Machine-learning estimates, not calculations

Within surrogate r2SCAN+rVV10, AlB2(0001) (P6/mmm) on Zn2SnO4(101) (Imma) [spinel (111)] (remark: this method failed a lab check: work of separation) is found to have a work of separation of 1.88 J m-2.
Within surrogate r2SCAN+rVV10, P4mm BaTiO3(110) on I-42m Cu2ZnGeSe4(101) is found to have a work of separation of 0.65 J m-2.
Within surrogate r2SCAN+rVV10, NaCl(001) (rock salt type) with a Ga(010) overlayer (remark: this method failed a lab check: a work of adhesion's change between two substrates) is found to have a work of separation of 0.28 J m-2.
Within surrogate r2SCAN+rVV10, La(0001) (P63/mmc) on WSi2(110) (I4/mmm) is found to have a work of separation of 2.99 J m-2.